1. β-Al1.25In0.25Ga0.5O3/β-Al0.75In0.25GaO3 on β-Al0.75Ga1.25O3(−201): an ML model of a dielectric-dependent hybrid + SOC (remark: this method failed a lab check) CBM of β-Al0.75In0.25GaO3 relative to β-Al1.25In0.25Ga0.5O3 -0.3 eV
2. amorphous Hf55Zn35In10 oxide: ML-r2SCAN with HSE06's shift (remark: a learned potential made the glass; this method failed a lab check) estimated Tauc gap energy ET 4.3 eV